Approximate values from a learned model for real and hypothetical materials (not first-principles results).

Ba₃Mg₃Pd₂Al [P6̄2m] by ML-r2SCAN meta-GGA => plasma frequency along the direction where it is highest 3.53 eV